Cu₂S₃Si [Cc, No. 9], substitutional phosphorus impurity at the silicon site; ML-DD-RSH-CAM (remark: further charges may be stable); trap level Et − Ev (1+/0) 0.96 eV
Ba₂P₄SiTi [I4̄, No. 82], substitutional molybdenum impurity at the titanium site; ML-HSE (remark: further charges may be stable); trap level Et − Ev (1+/0) 0.77 eV
CdNb₂O₆ [Pbcn, No. 60], niobium self-interstitial; ML-r2SCAN with HSE06 band edges (remark: further charges may be stable); trap level Et − Ev (1+/0) 3.89 eV
InNO4 [C2/c], P on O's site; ML-r2SCAN with HSE06 band edges (remark: further charges may be stable); trap level Et − Ev (1+/0) 2.63 eV
As₃Mg₂PSi₂ [C2, No. 5], substitutional oxygen impurity at the phosphorus site; ML-r2SCAN with HSE06 band edges (remark: further charges may be stable); trap level Et − Ev (1+/0) 0.90 eV
O₃S [Ama2, No. 40], substitutional bromine impurity at the sulfur site; ML-r2SCAN+rVV10 with HSE06 band edges (remark: further charges may be stable); trap level Et − Ev (1+/0) 2.64 eV
Mg2NbN3 [C2/c], V on Mg's site; ML-HSE (remark: further charges may be stable); trap level Et − Ev (1+/0) 1.90 eV
BiRuSe [P2₁/c, No. 14], hydrogen interstitial; ML-r2SCAN with HSE06 band edges (remark: further charges may be stable); trap level Et − Ev (1+/0) 0.94 eV
O₂SrZn [Pnma, No. 62], substitutional yttrium impurity at the strontium site; ML-HSE (remark: further charges may be stable); trap level Et − Ev (1+/0) 3.86 eV
GaN [P6₃mc, No. 186], substitutional manganese impurity at the gallium site; ML-r2SCAN with HSE06 band edges (remark: further charges may be stable); trap level Et − Ev (1+/0) 1.29 eV
BrCN [P4/nmm, No. 129], bromine monovacancy; ML-HSE (remark: further charges may be stable); trap level Et − Ev (1+/0) 1.91 eV
Ba6SrZr(BO3)6 [R-3], La on Sr's site; ML-HSE (remark: further charges may be stable); trap level Et − Ev (1+/0) 4.80 eV
Cl₆Rb₂Si [Fm3̄m, No. 225], chlorine monovacancy; ML-HSE (remark: further charges may be stable); trap level Et − Ev (1+/0) 3.07 eV
Ag₂CdGeTe₄ [I4̄2m, No. 121], substitutional indium impurity at the cadmium site; ML-DD-RSH-CAM (remark: further charges may be stable); trap level Et − Ev (1+/0) 0.72 eV
BiPd₄Se₄Y₃ [P2₁3, No. 198], substitutional nitrogen impurity at the selenium site; ML-HSE (remark: further charges may be stable); trap level Et − Ev (1+/0) 0.13 eV
As₂CsSe₃ [Pnma, No. 62], selenium monovacancy; ML-DD-RSH-CAM (remark: further charges may be stable); trap level Et − Ev (1+/0) 1.14 eV
Ge₃O₄ [P4₂/mbc, No. 135], substitutional chlorine impurity at the oxygen site; ML-r2SCAN with HSE06 band edges (remark: further charges may be stable); trap level Et − Ev (1+/0) 2.29 eV
GeO₇SeSr₆ [Pnma, No. 62], germanium monovacancy; ML-r2SCAN+rVV10 with HSE06 band edges (remark: further charges may be stable); trap level Et − Ev (1+/0) 1.00 eV
K3La2AcSe6 [C2/m], interstitial H; ML-HSE (remark: further charges may be stable); trap level Et − Ev (1+/0) 1.80 eV
Mg₂O₄Ti [P4₁22, No. 91], substitutional aluminum impurity at the magnesium site; ML-HSE (remark: further charges may be stable); trap level Et − Ev (1+/0) 4.21 eV
F₃Y [P6₃/m, No. 176], hydrogen interstitial; ML-r2SCAN with HSE06 band edges (remark: further charges may be stable); trap level Et − Ev (1+/0) 6.74 eV
C₂I₂N₂Sr [C2/c, No. 15], nitrogen monovacancy; ML-r2SCAN with HSE06 band edges (remark: further charges may be stable); trap level Et − Ev (1+/0) 1.87 eV
As₄Ba₂Ga₂Mg [C2/m, No. 12], substitutional carbon impurity at the barium site; ML-HSE (remark: further charges may be stable); trap level Et − Ev (1+/0) 0.13 eV
AgCu₂Se₂TaTe₂ [Cmm2, No. 35], tellurium self-interstitial; ML-HSE (remark: further charges may be stable); trap level Et − Ev (1+/0) 0.30 eV